At the ML-DFT (r2SCAN) level, triclinic Ca7Al6Ag6Ge8 [P-1, No. 2] shows a cohesive energy of 3.60 eV/atom.
According to ML-r2SCAN+rVV10, monoclinic AlB3Sb4 [P21, No. 4] has a cohesive energy of 4.11 eV/atom.
According to ML-DFT (r2SCAN), trigonal ZnScNb2N5 [P3m1, No. 156] has a cohesive energy of 5.79 eV/atom.
At the ML-DFT (r2SCAN) level, cubic TiNi15Ca4 [F-43m, No. 216] shows a cohesive energy of 4.23 eV/atom.
According to ML-DFT (r2SCAN), hexagonal Ca4LaIn2Ag3 [P-6m2, No. 187] has a cohesive energy of 2.92 eV/atom.
According to ML-r2SCAN+rVV10, orthorhombic SiNH [Pca21, No. 29] has a cohesive energy of 4.79 eV/atom.
According to ML-r2SCAN+rVV10, tetragonal Zn3TeSe2 [I-4m2, No. 119] has a cohesive energy of 2.86 eV/atom.
At the ML-DFT (r2SCAN) level, rhombohedral CePd3Zn8 [R-3m, No. 166] shows a cohesive energy of 2.77 eV/atom.
At the ML-r2SCAN+rVV10 level, triclinic Li4AgH6Ir6Pd [P-1, No. 2] shows a cohesive energy of 4.22 eV/atom.
According to ML-DFT (r2SCAN), monoclinic platinum difluoride (PtF2) [C2/c, No. 15] has a cohesive energy of 3.59 eV/atom.
At the ML-DFT (r2SCAN) level, rhombohedral Y2Zn16V [R3m, No. 160] shows a cohesive energy of 2.15 eV/atom.
At the ML-r2SCAN+rVV10 level, triclinic K2AgMgBr5 [P-1, No. 2] shows a cohesive energy of 3.11 eV/atom.
According to ML-DFT (r2SCAN), orthorhombic Mn5RhAs3 [Amm2, No. 38] has a cohesive energy of 3.77 eV/atom.
According to ML-DFT (r2SCAN), tetragonal Mg5ZnSn [P4/mmm, No. 123] has a cohesive energy of 1.96 eV/atom.
At the ML-r2SCAN+rVV10 level, rhombohedral Sr4Tl12PtI18 [R-3, No. 148] shows a cohesive energy of 2.96 eV/atom.
According to ML-DFT (r2SCAN), Mn4Zn5 [I4/mmm] has a cohesive energy of 2.33 eV/atom.
At the ML-DFT (r2SCAN) level, LiGe2Sb3 [Cc] shows a cohesive energy of 2.87 eV/atom.
According to ML-DFT (r2SCAN), orthorhombic La2Rh2Al [Cmce, No. 64] has a cohesive energy of 5.27 eV/atom.
According to ML-DFT (r2SCAN), hexagonal Y2CaAu6 [P6/mmm, No. 191] has a cohesive energy of 4.21 eV/atom.
According to ML-DFT (r2SCAN), hexagonal O2SrAg6 [P6/mmm, No. 191] has a cohesive energy of 3.26 eV/atom.
At the ML-DFT (r2SCAN) level, Zr4Al3GaSi8Ru16 [R-3m] shows a cohesive energy of 6.25 eV/atom.
At the ML-DFT (r2SCAN) level, orthorhombic Mg5Zn10Ag9Bi6 [Pmm2, No. 25] shows a cohesive energy of 2.14 eV/atom.
According to ML-DFT (r2SCAN), triclinic Hf15MoO6N18 [P-1, No. 2] has a cohesive energy of 7.31 eV/atom.
At the ML-DFT (r2SCAN) level, monoclinic Ag4ZnO3 [Cc, No. 9] shows a cohesive energy of 3.16 eV/atom.